Compound	Space group	Method	Elastic constant (C13) [GPa]
MnIrCu2	R3m	ML-r2SCAN meta-GGA	98